ZrNCl monolayer/PdTe2 interface | ML-r²SCAN+rVV10 | unrelaxed work of separation W_sep: 0.20 J/m²